A fitted model's guesses for real and hypothetical materials (not simulated directly).

Task: estimate the ML-GGA-PBEsol result for In₁₁Sb₃Rh₆N₇ in #99.
Answer: bulk modulus 121 GPa

Q: What does ML-r²SCAN give for HfWAl6 in P42/mmc?
A: The bulk modulus is 132 GPa.

Task: estimate the ML-r²SCAN result for the strontium rhodium selenide SrRh₂Se₄ in #59.
Answer: bulk modulus 62 GPa

Task: estimate the ML-r²SCAN result for the scandium niobium chromium carbide Sc₆Nb₃Cr₆C₁₁ in #162.
Answer: bulk modulus 165 GPa